Estimated by a model fitted to DFT

surrogate HSE06 predicts that Fe hopping between interstitial positions in germanium(IV) oxide (GeO2) (P3121, #152) (α-quartz, q = +1) has a migration barrier of 0.17 eV.

surrogate HSE06 gives Te migration by the interstitial mechanism in Al2O3 (R-3c) (corundum, charge 0) a migration barrier of 1.45 eV.

surrogate r²SCAN predicts that vacancy-mediated Cl diffusion on the O sublattice in titanium(IV) oxide (TiO2) (P42/mnm, #136) (rutile, q = +1) has a migration barrier of 2.53 eV.

ML-r²SCAN gives Zr migration by the vacancy mechanism in ZnTe (F-43m) (zinc-blende, on Zn's site, paired with a vacancy of Zn, charge -2) a migration barrier of 1.57 eV.

surrogate r²SCAN gives Ge hopping between interstitial positions in scandium sesquioxide (Sc2O3) (Ia-3, #206) (bixbyite, q = +4) a migration barrier of 2.06 eV.

ML-predicted HSE06 predicts that W hopping between interstitial positions in tin(II) oxide (SnO) (P4/nmm, #129) (tetragonal, q = +6) has a migration barrier of 1.6 eV.

surrogate r²SCAN gives Ga migration by the interstitial mechanism in SiO2 (P3221) (α-quartz, charge +3) a migration barrier of 0.19 eV.

ML-estimated r²SCAN predicts that vacancy-mediated C diffusion on the P sublattice in indium monophosphide (InP) (F-43m, #216) (zinc-blende, q = -2) has a migration barrier of 2.3 eV.